amorphous Sr57Ag43 oxide was studied in ML-r²SCAN (remark: a learned potential made the glass), where its ε(0) equals 15.

Within ML-r²SCAN, a-Ga0.78Al0.15Mg0.07Ox (remark: a learned potential made the glass) is found to have an ε(0) of 11.

Within ML-r²SCAN, amorphous Co68B32 oxide (remark: a learned potential made the glass) is found to have an ε(0) of 10.

amorphous Fe68P19Ti13 oxide was studied in ML-r²SCAN (remark: a learned potential made the glass), where its ε(0) equals 13.

Within ML-r²SCAN, a-P0.69Hf0.22La0.09O2.3 (remark: a learned potential made the glass) is found to have an ε(0) of 7.3.

Within ML-r²SCAN, amorphous Ta62N38 oxide (remark: a learned potential made the glass) is found to have an ε(0) of 18.

a-Si0.43B0.29Zn0.28O1.58 was studied in ML-r²SCAN (remark: a learned potential made the glass), where its ε(0) equals 5.5.

Within ML-r²SCAN, a-Se0.8Ge0.14Sn0.06 (remark: a learned potential made the glass) is found to have an ε(0) of 9.

Within ML-r²SCAN, amorphous lanthanum-hydrogen (60 at.% La and 40 at.% H, 2.156 g/cc) (remark: a learned potential made the glass) is found to have an ε(0) of 17.

Within ML-r²SCAN, amorphous indium gallium tin oxide (Ga/(In+Ga+Sn) = 0.33, Sn/(In+Ga+Sn) = 0.32) (remark: a learned potential made the glass) is found to have an ε(0) of 14.

amorphous Mg49Sn43Si8 oxide was studied in ML-r²SCAN (remark: a learned potential made the glass), where its ε(0) equals 12.

Within ML-r²SCAN, a-Se0.45Sb0.27S0.15Ge0.13 (remark: a learned potential made the glass) is found to have an ε(0) of 16.